Learned estimates of DFT results

formula & space group & functional & ε″ (interband, 1.25 eV) \\
\hline
Au2NiIr & Fmmm & ML-DFT-r2SCAN & 43.6 \\